Tb5Sb4Te (Immm) | ML-r2SCAN | interband ε2 (1.25 eV) 4.2
ZnTe₂As₃Pd₂Se (P6̄2m) | ML-r2SCAN | interband ε2 (1.25 eV) 28
PtV₄Ru₅ (P4/mmm) | ML-r2SCAN | interband ε2 (1.25 eV) 48
Rh₂GeAs (Im3̄) | ML-r2SCAN | interband ε2 (1.25 eV) 19
MgBi5PdPt (P3m1) | ML-r2SCAN+rVV10 | interband ε2 (1.25 eV) 43
NaSr₂Sn₃ (Fddd) | ML-r2SCAN | interband ε2 (1.25 eV) 15
SmPt₂Al₃ (P6/mmm) | ML-r2SCAN | interband ε2 (1.25 eV) 18
Hf6Al18Zn2Ga4Ni9 (C222) | ML-r2SCAN | interband ε2 (1.25 eV) 28